Surrogate-model predictions

ML-HSE06 gives the Mn interstitial as a nearest neighbour of the B_Hf substitutional defect in HfZrO4 [Pc] (an ordered alloy) a reaction energy gain for B_Hf(0) + Mn_i(+4) → B_Hf–Mn_i(+4) of 3.1 eV. estimated HSE06 predicts that the Na_i defect adjacent to a single Fe atom replacing Al in wurtzite AlN [P63mc] has an energy gain upon Fe_Al(-1) + Na_i(+1) + e⁻ → Fe_Al–Na_i(-1) of 1.09 eV. estimated HSE06 predicts that the nearest-neighbour pair of Zr substituting for Y and substitutional Zn on the Y site in C-type Y2O3 has a E_B (neutral) of 4.55 eV. ML-predicted HSE06 predicts that Sn substituting for Si directly beside interstitial K in α-quartz SiO2 has a binding energy (attraction positive) for Sn_Si(0) + K_i(+1) → Sn_Si–K_i(+1) of 0.22 eV. estimated HSE06 gives the 1NN complex of Mg on the W sublattice with an interstitial H atom in 2H-WS2 a binding energy (positive if they attract) (Fermi level at mid-gap) of 1.84 eV. estimated HSE06 predicts that interstitial Li as a nearest neighbour of N at an interstitial site in zinc-blende GaAs [F-43m] has a binding energy, neutral complex from neutral partners of 1.53 eV. surrogate HSE06 predicts that substitutional Te on the Ge site in the first coordination shell of the Al-on-Ge substitution in diamond-cubic Ge [Fd-3m] has a binding energy (positive if they attract) (Fermi level at mid-gap) of 0.84 eV. ML-estimated HSE06 predicts that sodium replacing a gallium atom paired with phosphorus in place of one oxygen atom in monoclinic Ga2O3 has a binding energy of the -1 complex of 0.97 eV. surrogate HSE06 gives Be in place of one Al atom next to a La atom occupying an Al site in α-Al2O3 [R-3c] a complex binding energy with E_F at mid-gap of 0.38 eV. ML-predicted HSE06 predicts that the Mo_Zn-Sb_Zn pair in zinc-blende ZnS [F-43m] has a pair binding energy (Mo_Zn(+2) + Sb_Zn(+1) → Mo_Zn–Sb_Zn(+3)) of -0.76 eV. surrogate HSE06 predicts that the C_O-W_Zr pair in monoclinic ZrO2 [P21/c] has a pair binding energy (C_O(-2) + W_Zr(+2) → C_O–W_Zr(0)) of 2.79 eV. surrogate HSE06 gives the Ca_Ga-Zr_Ga pair in wurtzite GaN a binding energy for Ca_Ga(-1) + Zr_Ga(+1) → Ca_Ga–Zr_Ga(0) of 0.56 eV. estimated HSE06 gives W on Hf's site next to interstitial Ni in baddeleyite-type HfO2 a binding energy for E_F pinned at the conduction band's bottom of 0.82 eV. ML-HSE06 predicts that Be substituting for Si next to Zn at a C site in 4H-SiC [P63mc] has an energy released by the reaction Be_Si(-1) + Zn_C(+1) → Be_Si–Zn_C(0) of 2.82 eV. surrogate HSE06 gives the N_i defect as a nearest neighbour of one N atom in an interstitial position in zinc-blende BAs a binding energy (positive if they attract) (N_i(-1) + N_i(-1) → N_i–N_i(-2)) of 0.58 eV. ML-predicted HSE06 gives a substitutional Al impurity at the Zn site paired with a vanadium interstitial in IGZO [P2/m, No. 10] (an ordered alloy) a binding energy (positive if they attract) (Al_Zn(+1) + vanadium_i(+3) → Al_Zn–vanadium_i(+4)) of -1.17 eV.